Estimates, from a fitted model

ML-estimated static dielectric constant:
Nb3Ca3PrO12 = 31
ErBa4B3O10 = 12
As0.9Sb0.1S = 17
lutetium bromide LuBr3 = 6.7
CaSi0.58Sn0.42O3 = 13
lithium cobalt titanium oxide Li2CoTiO4 = 18
GdCoO3 = 18
Sr4Sb2O = 22
strontium tin fluoride SrSnF4 (P4/nmm) = 23
calcium erbium samarium oxide Ca4ErSm3O10 = 20
BaCa2N2 = 25
calcium barium molybdenum oxide Ca2BaMoO6 = 22
ordered Rb0.5Na0.5NO3 = 5.2
Li3SCl = 10
lithium chromium oxide Li2Cr2O7 = 7.5
niobium aluminum oxide NbAlO3 = 13
Zn2Si = 20
lithium rubidium fluoride Li0.6Rb0.4F = 7.1
tantalum titanium iron oxide TaTiFeO6 = 38
magnesium gallium zinc oxide Mg0.29Ga2Zn0.71O4 = 10
chromium lead sulfide CrPbS3 = 33
SrCe2B2Ni2S9 = 16
EuY2O3.92S0.08 = 16
spinel Ni2MnO4 = 10
P2S2O9 = 5.7
lithium niobium zinc selenide LiNbZnSe4 = 9
K2La3Nd3As2O13 = 19
BiZnO3 = 28
CaBa3As2O9 = 14
Cl2MgMoO6 = 5.3
Hf3InH14C2N3 = 16
SrSiSnO5 = 15